SbMnO(TeO4) (P-1), (100) surface, from the bulk band edges by ML-r²SCAN+U => valence band maximum below the vacuum level 5.33 eV
MnCoAlB2 (No. 38), (001) face by ML-RPBE => E_ads(N) from RPBE -0.84 eV
Co82Si5B13 glass by ML-r2SCAN (remark: a learned potential made the glass) => energy of formation from the elements 0.03 eV atom⁻¹
amorphous Ge23Se43Te34 by ML-r²SCAN+rVV10 (remark: a learned potential made the glass) => modulus of elasticity 16.3 GPa
monoclinic LaTaO4(001)/cubic KBr(100) by ML-r²SCAN+rVV10 (remark: this method failed a lab check) => ideal work of separation 0.50 J m-2
P2/c ZnWO4(110) on I-42d CuInS2(110) by ML-r²SCAN+rVV10 with HSE06 band edges => barrier height for holes going from ZnWO4 to CuInS2 -2.77 eV
LaRhGa3 (No. 63), Va_Ga⁰ center, Ga-rich limit by ML-r2SCAN => E_f 1.79 eV
SrFeSi2O6 (Pbca) by ML-r²SCAN+U (remark: without LO-TO splitting) => highest optical phonon frequency at Γ 1091 cm⁻¹